Surrogate-model predictions for known or invented materials (not first-principles results):

Within ML-r2SCAN, La9Y3Pd4Se18S6 (space group Cmcm) is found to have an elastic constant (C12) of 48 GPa.

Within ML-r²SCAN+rVV10, Ru (0001) in contact with niobium monoxide-type NbO (110) (remark: this method failed a lab check) is found to have a work of adhesion (at most twice the metal's surface energy) of 3.7 J/m².